Predictions of a model fitted to DFT for materials that may not exist (not first-principles results):

KNpH2Br8 (P-1, #2)
functional: ML-r2SCAN+rVV10
effective mass of a hole (m*h): 9 m_e

bcc Ta, dilute Ba solute
functional: ML-DFT-r2SCAN
enthalpy of dissolution of the solute from its elemental form: 5.0 eV